Values estimated by a neural network for possibly hypothetical materials.

When Mg2VO4 [#74] is calculated with ML-r2SCANh, the static εr is 13.4.

When SnMoO4 [#109] is calculated with ML-r2SCAN+U and HSE06, the static εr is 16.6.

We ran ML-DFT-r2SCAN on Ba3Sm4O9 [#146] and found that its static εr is 28.4.

We ran ML-r2SCAN+U+rVV10 and HSE06 on Na5Ca3Sb2O10 [P1] and found that its static εr is 12.1.

We ran ML-r2SCAN+rVV10 and PBEsol+U on Cd4Te3Se [Pmn21] and found that its static εr is 10.9.

When Ba2NpCdTeS7 [#36] is calculated with ML-DFT-r2SCAN, the static εr is 16.1.

When MgCsF6 [#148] is calculated with ML-PBEsol+U, the static εr is 7.3.

When K2TiPoS2 [#3] is calculated with ML-r2SCAN and r2SCAN+rVV10, the static εr is 9.5.

We ran ML-DFT-r2SCAN on SrSi3Te5O2 [#64] and found that its static εr is 9.8.

We ran ML-DFT-HSE06 on La2ZrTaO7F [#2] and found that its static εr is 21.0.

When TlErO2 [#166] is calculated with ML-DFT-r2SCAN, the static εr is 27.4.

We ran ML-DFT-r2SCAN on LiYbH3 [#62] and found that its static εr is 16.4.

When Rb2LiBO3 [#5] is calculated with ML-DFT-r2SCAN, the static εr is 7.7.

When CuCoSbO5 [#15] is calculated with ML-r2SCAN+U and HSE06, the static εr is 11.8.

When KY(SO4)2 [#4] is calculated with ML-r2SCANh, the static εr is 6.9.

We ran ML-r2SCAN+U and HSE06 on Sr4Mn3HfO12 [R-3m] and found that its static εr is 31.9.

We ran ML-r2SCAN and HSE06 on Rb3Hf3Fe2CoS9 [P1] and found that its static εr is 14.5.

We ran ML-DFT-r2SCAN on Cs2CdSnTe4 [#82] and found that its static εr is 9.5.

When alpha-alane (AlH3) is calculated with ML-DFT-r2SCAN, the static εr is 9.3.

We ran ML-r2SCAN+U and HSE06 on MnFe2(PO4)3 [#6] and found that its static εr is 9.4.

When PtS4 [#36] is calculated with ML-HSEsol, the static εr is 8.2.

We ran ML-DFT-r2SCAN on NaNbO3 [#227] and found that its static εr is 85.

We ran ML-DFT-r2SCAN on RbAlTe2 [#140] and found that its static εr is 8.2.

We ran ML-r2SCAN+rVV10 on BaHgSiS4 [#40] and found that its static εr is 11.1.